formula, symmetry, system, functional, remark, result
CaAu₃Al₂, No. 63, -, ML-r2SCAN meta-GGA, -, ρ_calc 10 g cm⁻³
BaCa₂Po₃, No. 164, -, ML-r2SCAN+rVV10, -, in-plane (ab) hole effective mass 0.5 m0
RuO₂ (110)–Cu (001) interface, -, -, ML-r2SCAN+rVV10, this method failed a lab check, work of adhesion (capped at twice the metal surface energy) 2.2 J/m2
Tl₆VO₈, No. 225, neutral vacant oxygen site, ML-r2SCAN meta-GGA, -, vacancy-induced Δμ_tot 0.00 Bohr magnetons
Hf2N2S, P-3m1, -, ML-r2SCAN meta-GGA, -, stiffness matrix element C33 279 GPa
CrTaTe₃S, No. 12, -, ML-r2SCAN+rVV10, -, bandwidth of spin-wave excitations 75 meV
Y₃HfPt₁₂, No. 123, -, ML-r2SCAN meta-GGA, -, L* value 80
Sr₄O₃, No. 215, -, ML-r2SCAN+rVV10, -, upper limit of the phonon spectrum 427 cm⁻¹
Hf₆RhIn₂, No. 189, -, ML-r2SCAN meta-GGA, -, absorptive part of the interband relative permittivity at 1.25 eV 21
GaWN3, R3c, -, ML-r2SCAN meta-GGA, -, r2SCAN band gap without spin-orbit coupling 1.5 eV
YSn, No. 63, -, ML-r2SCAN meta-GGA, -, stiffness matrix element C66 33 GPa
Cs₂Sn₂S₃, No. 15, -, ML-r2SCAN+rVV10, -, estimated change in band gap per unit volumetric strain 1.2 eV